In place of calculations or measurements, all entries below give a machine-learned model's estimate of what the named method would yield. Some random noise has been added.

System: a single Te atom replacing Si at the buried interface of amorphous Ga2O3-covered Si(001) (remark: an idealized interface; a learned potential made the glass); functional: ML-predicted r2SCAN; energy of segregation (dopant at the optimal interface site minus dopant in the semiconductor): -1.5 eV.
When an extra Co atom between lattice sites in the interfacial region of Pt3Si (cementite type)/SiGe(001) (remark: an idealized interface) is treated with ML-predicted r2SCAN, the segregation energy (negative when the best interface site is more stable than a site inside the semiconductor) is -1.8 eV.
With exchange and correlation described by ML-predicted r2SCAN, the segregation energy (energy change on moving the dopant from inside the semiconductor to its most stable interface site) for S at a site normally held by Si placed at the Ca5Ge3-on-Si(001) interface (remark: an idealized interface) is -3.25 eV.
We consider the N interstitial at the interface of Gd on SiGe(001) (remark: an idealized interface), for which the ML-predicted r2SCAN segregation energy (energy change on moving the dopant from inside the semiconductor to its most stable interface site) is about -4.5 eV.
If you need the interfacial segregation energy for substitutional Be at an interface site in the Rh2Sn/Si(111) stack (remark: an idealized interface), ML-predicted r2SCAN gives about -2.0 eV.
System: the Nb interstitial at the BaGe/Si(001) interface (remark: an idealized interface); functional: ML-predicted r2SCAN; segregation energy (final minus initial energy as the dopant leaves the semiconductor interior for the best interface site): -0.6 eV.
With ML-predicted r2SCAN, the segregation energy (final minus initial energy as the dopant leaves the semiconductor interior for the best interface site) for Ge occupying one Si site located at the Si(111)/Sr boundary (remark: an idealized interface) is -0.2 eV.
The ML-predicted r2SCAN number for the energy of segregation (dopant at the optimal interface site minus dopant in the semiconductor) of P on a host lattice site in the interfacial region of Cr/Si(111) (remark: an idealized interface) is -0.9 eV.
